Estimates for ideal, clean interfaces

| formula | method | remark | work of separation [J m-2] |
|---|---|---|---|
| SmSF(001)/ZnGa2Se4(100) junction | surrogate r²SCAN+rVV10 | - | 0.3 |
| NbAs(101)/Mo2C(101) junction | surrogate r²SCAN+rVV10 | - | 3.9 |
| Fm-3m ZrB12(111) on F-43m AgI(111)A | surrogate r²SCAN+rVV10 | this method failed a lab check: work of separation | 0.9 |
| Pd3Te2(010)/YPt2(110) junction | surrogate r²SCAN+rVV10 | - | 2.8 |
| WC(10-11)/AlB2(10-11) junction | surrogate r²SCAN+rVV10 | - | 3.6 |
| YTaO4(010)/BaSi2O5(100) junction | surrogate r²SCAN+rVV10 | - | 0.3 |
| ScPt(111)/Sr3V2O8(0001) junction | surrogate r²SCAN+rVV10 | this method failed a lab check: work of separation | 1.3 |
| Si2CN4(100)/In2O3(100) junction | surrogate r²SCAN+rVV10 | - | 2 |
| Sb2Te3(0001)/Sr3GaN3(10-11) junction | surrogate r²SCAN+rVV10 | - | 0.6 |
| B-terminated aluminium diboride-type ZrB2(0001)–CoAl(110) interface | surrogate r²SCAN+rVV10 | this method has passed no lab check, and failed one on pairs that react | 4.7 |
| TmIn3(110)/V2C(010) junction | surrogate r²SCAN+rVV10 | - | 3 |
| VH2(111)/LaPb3(111) junction | surrogate r²SCAN+rVV10 | - | 1.3 |
| Al3Sc(111) on BN(110) (zinc blende structure) | surrogate r²SCAN+rVV10 | this method failed its lab check | 1.5 |
| Hf2Si(211)/KSmS2(0001) junction | surrogate r²SCAN+rVV10 | this method failed a lab check: work of separation | 0.3 |
| Y5Si3(0001)/CaAgP(10-10) junction | surrogate r²SCAN+rVV10 | this method failed a lab check: work of separation | 2.4 |
| Pm-3m TbHg(110) on Pnma Fe3C(010) | surrogate r²SCAN+rVV10 | - | 3.2 |